Surrogate-model predictions

{"compound": "ZnO (zinc oxide)", "system": "migration of the manganese interstitial, +4 charge state", "method": "ML-predicted r2SCAN", "migration barrier [eV]": 1.27}
{"compound": "Ge (germanium)", "system": "cobalt interstitial defect paired with antimony at a substitutional site", "method": "estimated HSE06", "remark": "shallow levels aren't counted", "(2+/0) defect level above the top of the valence band [eV]": 0.65}
{"compound": "alpha-quartz germania", "system": "nitrogen-on-oxygen substitution paired with a chlorine-on-oxygen substitution", "method": "estimated HSE06", "pair binding energy (positive if bound) for Cl_O• + N_O× -> (Cl_O-N_O)• [eV]": 0.27}
{"compound": "corundum (aluminum oxide)", "system": "sulfur-on-oxygen substitution paired with a chlorine-on-oxygen substitution", "method": "estimated HSE06", "pair binding energy (positive if bound) for Cl_O• + S_O• -> (Cl_O-S_O)•• [eV]": 0.12}
{"compound": "anatase titanium dioxide", "system": "nitrogen interstitial defect paired with a fluorine interstitial defect", "method": "estimated HSE06", "pair binding energy (positive if bound) for Fermi level at the host's own trapped hole's level [eV]": -0.15}
{"compound": "InP (indium phosphide)", "system": "tin-on-indium substitution paired with a nitrogen-on-phosphorus substitution", "method": "ML-predicted HSE06", "pair binding energy (positive if bound) for N_P× + Sn_In• + 2 e⁻ -> (N_P-Sn_In)′ [eV]": 0.02}
{"compound": "Si (silicon)", "system": "chlorine at a substitutional site paired with gold at a substitutional site", "method": "surrogate HSE06", "pair binding energy (positive if bound) for Au_Si′ + Cl_Si• -> (Au_Si-Cl_Si)× [eV]": 2.42}
{"compound": "zinc-blende boron nitride", "system": "indium-on-boron substitution paired with a carbon-on-nitrogen substitution", "method": "ML-estimated HSE06", "pair binding energy (positive if bound) for C_N• + In_B× -> (C_N-In_B)• [eV]": 1.16}
{"compound": "monoclinic HfZrO₄ (HZO)", "space_group": "Pc, monoclinic", "system": "silicon-on-hafnium substitution paired with a silver-on-zirconium substitution, atomically ordered alloy", "method": "estimated HSE06", "pair binding energy (positive if bound) for neutral defects [eV]": 1.19}
{"compound": "monoclinic hafnia", "space_group": "P2₁/c, monoclinic", "system": "copper-on-hafnium substitution paired with an aluminum-on-hafnium substitution", "method": "ML-estimated HSE06", "remark": "shallow levels aren't counted", "(-/2-) defect level above the top of the valence band [eV]": 1.41}
{"compound": "c-indium(III) oxide", "system": "niobium-on-indium substitution paired with a calcium-on-indium substitution", "method": "ML-predicted HSE06", "pair binding energy (positive if bound) for Fermi energy at the conduction band edge [eV]": 1.01}
{"compound": "ZnSe (zinc selenide)", "system": "strontium-on-zinc substitution paired with a magnesium-on-zinc substitution", "method": "surrogate HSE06", "pair binding energy (positive if bound) for Mg_Zn× + Sr_Zn× -> (Mg_Zn-Sr_Zn)× [eV]": 0.04}
{"compound": "monoclinic zirconium dioxide", "system": "phosphorus-on-zirconium substitution paired with a germanium-on-zirconium substitution", "method": "ML-estimated HSE06", "pair binding energy (positive if bound) for Ge_Zr• + P_Zr• -> (Ge_Zr-P_Zr)•• [eV]": 0.68}
{"compound": "α-quartz SiO2", "space_group": "P3221", "system": "Ga on Si's site next to Sn on Si's site", "method": "ML-predicted HSE06", "pair binding energy (positive if bound) for Fermi energy at the valence band edge [eV]": 0.17}
{"compound": "ZnTe", "space_group": "F-43m", "system": "Mo migration by the vacancy mechanism, zinc-blende, on Zn's site, paired with a vacancy of Zn, charge 0", "method": "ML-estimated r2SCAN", "migration barrier [eV]": 1.64}
{"compound": "rutile tin dioxide", "system": "migration of the hafnium interstitial, +2 charge state", "method": "surrogate r2SCAN", "migration barrier [eV]": 1.73}
{"compound": "zinc-blende SiGe", "space_group": "F4̄3m, cubic", "system": "silicon vacancy paired with a tin-on-silicon substitution, atomically ordered alloy", "method": "ML-predicted HSE06", "pair binding energy (positive if bound) for Sn_Si× + V_Si× -> (Sn_Si-V_Si)× [eV]": 0.28}
{"compound": "beta-silicon nitride", "system": "hydrogen interstitial defect paired with a calcium-on-silicon substitution", "method": "ML-predicted HSE06", "remark": "shallow levels aren't counted", "(0/-) defect level above the top of the valence band [eV]": 1.12}
{"compound": "CuAu-type InGaAs₂", "system": "hydrogen interstitial defect paired with an iron interstitial defect, atomically ordered alloy", "method": "ML-estimated HSE06", "pair binding energy (positive if bound) for Feᵢ× + Hᵢ• -> (Feᵢ-Hᵢ)• [eV]": 0.31}
{"compound": "hexagonal lanthana", "space_group": "P3̄m1, trigonal", "system": "manganese interstitial defect paired with a hafnium-on-lanthanum substitution", "method": "surrogate HSE06", "pair binding energy (positive if bound) for Fermi energy at mid-gap [eV]": 0.38}
{"compound": "wurtzite GaN", "space_group": "P63mc", "system": "P on N's site next to interstitial O", "method": "ML-predicted HSE06", "remark": "shallow levels aren't counted", "(3+/2+) defect level above the top of the valence band [eV]": 0.37}
{"compound": "β-gallium(III) oxide", "space_group": "C2/m, monoclinic", "system": "nitrogen interstitial defect paired with an oxygen vacancy", "method": "estimated HSE06", "pair binding energy (positive if bound) for Fermi energy at mid-gap [eV]": 1.78}
{"compound": "Cu (copper)", "system": "vacancy-assisted diffusion of substitutional arsenic on copper sites", "method": "ML-r2SCAN", "migration barrier [eV]": 0.84}
{"compound": "zinc-blende boron arsenide", "system": "gallium-on-boron substitution paired with a copper-on-boron substitution", "method": "surrogate HSE06", "pair binding energy (positive if bound) for Fermi energy at mid-gap [eV]": 0.05}
{"compound": "zircon-type ZrSiO₄", "system": "silicon vacancy paired with an indium-on-zirconium substitution", "method": "ML-estimated HSE06", "remark": "shallow levels aren't counted", "(2-/5-) defect level above the top of the valence band [eV]": 3.3}
{"compound": "SiC", "space_group": "F-43m", "system": "P migration by the interstitial mechanism, 3C, charge 0", "method": "surrogate HSE06", "migration barrier [eV]": 1.51}
{"compound": "GaAs (gallium arsenide)", "system": "silicon-on-arsenic substitution paired with a sodium-on-gallium substitution", "method": "ML-HSE06", "remark": "shallow levels aren't counted", "(-/2-) defect level above the top of the valence band [eV]": 0.7}
{"compound": "zinc-blende GaP", "space_group": "F-43m", "system": "Al on Ga's site next to Se on P's site", "method": "ML-HSE06", "pair binding energy (positive if bound) for neutral defects [eV]": 0.02}
{"compound": "GaSb", "space_group": "F-43m", "system": "Hf migration by the vacancy mechanism, zinc-blende, on Ga's site, paired with a vacancy of Ga, charge -1", "method": "surrogate r2SCAN", "migration barrier [eV]": 1.99}
{"compound": "2H-tungsten disulfide", "system": "tungsten vacancy paired with a tin-on-tungsten substitution", "method": "ML-HSE06", "pair binding energy (positive if bound) for Sn_W× + V_W× -> (Sn_W-V_W)× [eV]": 0.96}
{"compound": "bixbyite yttria", "system": "migration of the boron interstitial, -1 charge state", "method": "estimated HSE06", "migration barrier [eV]": 1.88}
{"compound": "HfSiO4", "space_group": "I41/amd", "system": "Ge on Hf's site next to N on O's site", "method": "ML-estimated HSE06", "remark": "shallow levels aren't counted", "(5+/4+) defect level above the top of the valence band [eV]": 0.74}